tetragonal SnAlRh4Mg2 [P4/mmm]
functional: ML-r2SCAN
remark: probably metallic, and in good metals electrons carry most of the heat
κL,min: 1.16 W m-1 K-1

Sr3Co2TiO9 [C2]
functional: ML-r2SCAN+U
κL,min: 1.61 W m-1 K-1

Th2HfZn3 [Cm]
functional: ML-r2SCAN
remark: probably metallic, and in good metals electrons carry most of the heat
κL,min: 0.513 W m-1 K-1

trigonal MnNiSrF6 [P312]
functional: ML-r2SCAN+U
κL,min: 0.94 W m-1 K-1